formula	symmetry	method	phonon-limited resistivity at 300 K [μΩ cm]
Ta4OsAu2	I4/mmm	ML-r2SCAN meta-GGA	27